Estimated by a model fitted to DFT

Y3TaO7 (100) [C2221]/InP (110) [F-43m] interface | ML-estimated r2SCAN+rVV10 | ideal work of separation: 1 J/m2
FeNi3 (100) [Pm-3m]/PtTe (0001) [R-3m] interface | ML-estimated r2SCAN+rVV10 | ideal work of separation: 2.16 J/m2
CaCl2 (010) [Pnnm]/MgO (100) [Fm-3m] interface | ML-estimated r2SCAN+rVV10 | ideal work of separation: 0.23 J/m2
Pb (100) [Fm-3m]/Cu (111) [Fm-3m] interface | ML-estimated r2SCAN+rVV10 | ideal work of separation: 1.81 J/m2
ScNi2 (110) [Fd-3m]/NbTe4 (100) [P4/mcc] interface | ML-estimated r2SCAN+rVV10 | ideal work of separation: 2.21 J/m2
Pm-3m PdCu3(100) on Pm-3m VRh3(100) | ML-estimated r2SCAN+rVV10 | ideal work of separation: 5.02 J/m2
Hf2Si (001) [I4/mcm]/BaHfN2 (001) [P4/nmm] interface | ML-estimated r2SCAN+rVV10 (remark: this method failed a lab check: work of separation) | ideal work of separation: 0.91 J/m2
Cs (110) [Im-3m]/NaI (100) [Fm-3m] interface | ML-estimated r2SCAN+rVV10 (remark: this method failed a lab check: work of separation) | ideal work of separation: 0.25 J/m2
K (110)/AlF3 (01−12) | ML-estimated r2SCAN+rVV10 (remark: this method failed a lab check: a work of adhesion's change between two substrates) | ideal work of separation: 0.6 J/m2
Fm-3m Cs2PtCl6(111) on Pmn21 Cu2MgSiS4(010) | ML-estimated r2SCAN+rVV10 | ideal work of separation: 0.27 J/m2
ZnS (110) [F-43m]/TcP3 (100) [Pnma] interface | ML-estimated r2SCAN+rVV10 | ideal work of separation: 1.24 J/m2
I4/mcm Hf2Si(211) on Fm-3m Rh(111) | ML-estimated r2SCAN+rVV10 | ideal work of separation: 5.22 J/m2